CsNa2VO4 (space group I-42m) by ML-G0W0 with spin-orbit coupling → predicted band gap 6.6 eV
Ba₄Fe₆P₂SeO₂₁ (space group I4̄3m, No. 217) by ML-hybrid DFT (HSE06) → predicted band gap 3.4 eV
Sb2SeS2 (space group Pnma) by ML-hybrid DFT (HSE06) → predicted band gap 1.1 eV
Cs₂MgGeTe₄ (space group I4̄2m, No. 121) by ML-hybrid DFT (HSE06) → predicted band gap 1.6 eV
FeSb3O6 (space group Pc) by ML-hybrid DFT (HSE06) → predicted band gap 2.8 eV
K₃UB₂O₉ (space group P3̄m1, No. 164) by ML-hybrid DFT (HSE06) → predicted band gap 2.9 eV
SrLa₂PoO₅ (space group P4/mbm, No. 127) by ML-hybrid DFT (HSE06) → predicted band gap 1.9 eV
Sc₇GaAl₂₄N₃₂ (space group Cmm2, No. 35) by ML-hybrid DFT (HSE06) → predicted band gap 4.1 eV
BaSr2Te2Au6S4 (space group P1) by ML-hybrid DFT (HSE06) → predicted band gap 1.8 eV
Ni₂As₂O₇ (space group C2, No. 5) by ML-hybrid DFT (HSE06) → predicted band gap 4.3 eV
CaV₁₃O₁₈ (space group P1, No. 1) by ML-hybrid DFT (HSE06) → predicted band gap 1.3 eV
Ti2SnPbF12 (space group Cm) by ML-hybrid DFT (HSE06) → predicted band gap 4.5 eV
Mg₃Ti₄CuTe₁₄ (space group P3m1, No. 156) by ML-hybrid DFT (HSE06) → predicted band gap 0.0 eV
BeH2 (space group Cmce) by ML-hybrid DFT (HSE06) → predicted band gap 5.7 eV
AsO (space group R3̄m, No. 166) by ML-hybrid DFT (HSE06) → predicted band gap 0.9 eV
AcSnRuO₆ (space group P3̄1c, No. 163) by ML-hybrid DFT (HSE06) → predicted band gap 2.6 eV